ML-r2SCAN+rVV10 with HSE06 band edges gives a Sn self-interstitial in tetragonal Hf11SnN16 (space group P-4, tetragonal) (remark: further charges may be stable) a (+/0) level relative to the valence band maximum of 2.02 eV.
ML-HSE predicts that orthorhombic indium trifluoride (space group Pnma, orthorhombic) has a clamped-ion dielectric permittivity ε(∞) of 2.31.